Machine-learning estimates, not calculations

When a W–Mo defect pair (WHf–MoHf) in polar orthorhombic hafnium dioxide [Pca2₁] is calculated with surrogate hybrid DFT (HSE06) (remark: shallow levels aren't counted), the (0/−1) charge transition level above the VBM is 4.47 eV.
When an Al–Sn defect pair (Alᵢ–Sn_Al) in theta-aluminium oxide is calculated with surrogate hybrid DFT (HSE06) (remark: shallow levels aren't counted), the (0/−1) charge transition level above the VBM is 6.43 eV.
We ran surrogate hybrid DFT (HSE06) on Bi on C's site next to Si on C's site in 4H-SiC [P63mc] (remark: shallow levels aren't counted) and found that its (+3/+2) charge transition level above the VBM is 0.14 eV.
We ran ML-hybrid DFT (HSE06) on a Si–Al defect pair (Siᵢ–Al_Si) in zircon-type hafnium orthosilicate (remark: shallow levels aren't counted) and found that its (−1/−3) charge transition level above the VBM is 6.12 eV.
When a B–Ag defect pair (BSi–AgSi) in silicon is calculated with ML-hybrid DFT (HSE06) (remark: shallow levels aren't counted), the (+1/0) charge transition level above the VBM is 0.08 eV.
When a Br–Be defect pair (BrO–BeSn) in tetragonal stannous oxide is calculated with estimated hybrid DFT (HSE06) (remark: shallow levels aren't counted), the (0/−1) charge transition level above the VBM is 0.31 eV.
When a Mn–vacancy defect pair (Mnᵢ–V_Zr) in monoclinic zirconium oxide [P2₁/c] is calculated with ML-predicted hybrid DFT (HSE06) (remark: shallow levels aren't counted), the (−1/−2) charge transition level above the VBM is 3.01 eV.
When N on O's site next to Zn on Ti's site in anatase TiO2 [I41/amd] is calculated with surrogate hybrid DFT (HSE06) (remark: shallow levels aren't counted), the (+5/+3) charge transition level above the VBM is 1.64 eV.
We ran surrogate hybrid DFT (HSE06) on a Zr–Te defect pair (ZrGe–TeO) in argutite (germanium oxide) (remark: shallow levels aren't counted) and found that its (+4/+2) charge transition level above the VBM is 0.59 eV.
When a vacancy–Cl defect pair (VW–ClS) in 2H-tungsten disulphide [P6₃/mmc] is calculated with ML-predicted hybrid DFT (HSE06) (remark: shallow levels aren't counted), the (0/−1) charge transition level above the VBM is 0.31 eV.
When a Nb–C defect pair (NbIn–CP) in indium(III) phosphide is calculated with estimated hybrid DFT (HSE06) (remark: shallow levels aren't counted), the (+1/0) charge transition level above the VBM is 1.12 eV.
We ran surrogate hybrid DFT (HSE06) on Mo on B's site next to a vacancy of N in BN [F-43m] (remark: shallow levels aren't counted) and found that its (+1/0) charge transition level above the VBM is 2.94 eV.
We ran ML-hybrid DFT (HSE06) on a Se–Cu defect pair (SeAs–CuIn) in CuAu-I ordered In₀.₅Ga₀.₅As [P-4m2] (compositionally ordered alloy) (remark: shallow levels aren't counted) and found that its (0/−1) charge transition level above the VBM is 0.05 eV.
When Hf on La's site next to interstitial C in hexagonal La2O3 [P-3m1] is calculated with surrogate hybrid DFT (HSE06) (remark: shallow levels aren't counted), the (−1/−3) charge transition level above the VBM is 5.05 eV.
When a N–H defect pair (Nᵢ–Hᵢ) in ceria (cerium(IV) oxide) is calculated with ML-estimated hybrid DFT (HSE06) (remark: shallow levels aren't counted), the (+2/0) charge transition level above the VBM is 1.91 eV.
We ran ML-predicted hybrid DFT (HSE06) on Se on P's site next to interstitial C in zinc-blende GaP [F-43m] (remark: shallow levels aren't counted) and found that its (0/−1) charge transition level above the VBM is 1.22 eV.